These notes report only estimates from a machine-learned model of what the named methods would give, not calculations or measurements. Some random noise has been added.

For the manganese interstitial next to a substitutional niobium dopant in diamond-cubic germanium, the binding energy (positive if they attract) (between neutral defects) expected from surrogate hybrid DFT (HSE06) is about 1.56 eV.
The surrogate hybrid DFT (HSE06) result for the incremental interstitial binding energy of diamond-cubic Ge containing the nitrogen interstitial attached to a vacancy with two B on neighbouring lattice sites (remark: all defects neutral) is about 3.83 eV.
Question: For the vacancy-dopant cluster Zn3V in diamond cubic Si (Fd-3m) with interstitial zirconium attached, what is the interstitial binding energy (relative to the existing neutral cluster and a distant neutral interstitial, positive if bound) in surrogate hybrid DFT (HSE06)? Answer: 2.6 eV.
Going by surrogate hybrid DFT (HSE06), the incremental binding energy (separate cluster and interstitial minus the combined complex, all neutral) for one zirconium atom in an interstitial position held at the vacancy-centred Bi2V cluster in germanium should be 2.3 eV.
For a single zirconium interstitial attached to a dopant-vacancy complex of composition B3V in diamond-cubic Ge (Fd-3m), the attachment energy (one extra neutral interstitial joining a neutral cluster, positive if bound) expected from surrogate hybrid DFT (HSE06) is 4.75 eV.
If surrogate hybrid DFT (HSE06) is used for the Pt interstitial paired with the Al interstitial (Pt_i–Al_i) in diamond-cubic Ge, the resulting binding energy (positive if they attract) (between neutral defects) is about 1.3 eV.
When Au on Si's site next to H on Si's site in zinc-blende SiGe (F-43m, an ordered alloy) is treated with surrogate hybrid DFT (HSE06), the association energy for neutral pair from neutral constituents (> 0 is attractive) is 0.4 eV.
For an interstitial hydrogen atom trapped by a single N3V defect in diamond cubic Si, the surrogate hybrid DFT (HSE06) sequential binding energy (energy with which the preformed neutral cluster holds one further neutral interstitial) is 2.8 eV.
Property: binding energy of the added interstitial; system: the vacancy-dopant cluster SV in Ge with boron at an interstitial site attached (remark: all defects neutral); surrogate hybrid DFT (HSE06) value: about 4.63 eV.
As for a defect pair of Pt at an interstitial site and Pt at an interstitial site in diamond-cubic germanium, the pair binding energy for neutral pair from neutral constituents (positive = bound) with surrogate hybrid DFT (HSE06) comes out at about 1.2 eV.
Based on surrogate hybrid DFT (HSE06), the binding energy (positive means attraction) for neutral defects for Li on Ge's site next to Zr on Si's site in zinc-blende SiGe (F-43m, an ordered alloy) is estimated at 3.06 eV.
For the association energy (energy released on pairing) for neutral defects for a complex of sulfur at the germanium position and barium at the silicon position in zinc blende GeSi (F-43m, No. 216, an ordered alloy), the surrogate hybrid DFT (HSE06) value is 3.00 eV.
With surrogate hybrid DFT (HSE06), the binding energy (positive if they attract) (between neutral defects) for B in an interstitial position complexed with a S atom occupying a Si lattice site in zinc-blende SiGe (ordered alloy phase) is 2.53 eV.
Note that the surrogate hybrid DFT (HSE06) complex binding energy (neutral defects, isolated defects minus complex) for the Li interstitial paired with the Ni interstitial in zinc-blende Si₀.₅Ge₀.₅ (an ordered alloy) is 1.0 eV.
Density functional theory with surrogate hybrid DFT (HSE06) puts the total binding energy (neutral cluster relative to all its separate neutral parts, positive if bound) for a vacancy whose nearest neighbours include one Ge and one Te in Si at about 3.4 eV.
The entry for a defect pair of Si-site Ag and Si-site S in zinc-blende SiGe (compositionally ordered alloy) records the surrogate hybrid DFT (HSE06) pairing energy (neutral defects, energy released on pairing) as about 0.9 eV.
The interstitial-to-cluster binding energy for diamond-cubic Ge (Fd-3m) containing an interstitial cobalt atom attached to the vacancy-centred P2V cluster (remark: all defects neutral), according to surrogate hybrid DFT (HSE06), is 3.90 eV.
